Neural-network predictions for possibly hypothetical materials (not calculations).

At the ML-r2SCAN level, non-crystalline Fe₆₂Nb₁₁Co₅B₂₂ (remark: a learned potential made the glass) shows a formation energy of 0.01 eV/atom. At the ML-r2SCAN+rVV10 level, (TiO₂)₀.₇₆(SrO)₀.₂₄ glass (remark: a learned potential made the glass) shows a formation energy of -3.37 eV/atom. At the ML-r2SCAN level, amorphous Fe59Al25B16 (remark: a learned potential made the glass) shows a formation energy of -0.05 eV/atom. According to ML-r2SCAN+rVV10, amorphous Si53Zn43In4 oxide (remark: a learned potential made the glass) has a formation energy of -2.44 eV/atom. According to ML-r2SCAN+rVV10, (La₂O₃)₀.₆₈₈(Y₂O₃)₀.₁₄₇(SiO₂)₀.₁₆₅ glass (remark: a learned potential made the glass) has a formation energy of -3.67 eV/atom. At the ML-r2SCAN+rVV10 level, La₀.₇₁Hf₀.₂₉O₁.₀₃₉N₀.₄₀₄ glass (remark: a learned potential made the glass) shows a formation energy of -3.09 eV/atom. At the ML-r2SCAN+rVV10 level, (Al₂O₃)₀.₂₄₈(HfO₂)₀.₃₆₆(SiO₂)₀.₃₂₇(Ta₂O₅)₀.₀₅₉ glass (remark: a learned potential made the glass) shows a formation energy of -3.25 eV/atom. According to ML-r2SCAN+rVV10, (TeO₂)₀.₈₂₄(In₂O₃)₀.₁₇₆ glass (remark: a learned potential made the glass) has a formation energy of -1.32 eV/atom.